Estimated by a model fitted to DFT

{"compound": "baddeleyite-type HfO2", "system": "nearest-neighbour pair of the Li_Hf substitutional defect and an extra Na atom between lattice sites", "method": "estimated HSE06", "charge-conserving binding energy for Li_Hf(-3) + Na_i(+1) → Li_Hf–Na_i(-2) [eV]": 1.98}
{"compound": "4H-SiC", "space_group": "P63mc", "system": "single Ti atom replacing Si directly beside interstitial Cu", "method": "ML-predicted HSE06", "binding energy with pair and constituents neutral [eV]": 0.92}
{"compound": "monoclinic ZrO2", "system": "interstitial Cl beside substitutional Ga on the Zr sublattice", "method": "surrogate HSE06", "binding energy of the complex formed via Ga_Zr(-1) + Cl_i(-1) → Ga_Zr–Cl_i(-2) [eV]": 0.54}
{"compound": "wurtzite GaN", "system": "nearest-neighbour pair of the Ga interstitial and Li substituting for Ga", "method": "estimated HSE06", "neutral complex dissociation energy [eV]": 7.82}
{"compound": "wurtzite AlN", "system": "Ta atom occupying an Al site paired with a vacancy on the Al site", "method": "surrogate HSE06", "charge-conserving binding energy for Ta_Al(+1) + v_Al(-3) → Ta_Al–v_Al(-2) [eV]": 2.17}
{"compound": "β-Ga2O3", "system": "nearest-neighbor pair of a Zn atom occupying a Ga site and W on the Ga site", "method": "ML-estimated HSE06", "E_B (neutral) [eV]": 3.06}
{"compound": "A-type La2O3", "system": "substitutional C on the O site and an extra Cr atom between lattice sites side by side", "method": "ML-predicted HSE06", "binding energy for C_O(-2) + Cr_i(0) → C_O–Cr_i(-2) [eV]": 0.99}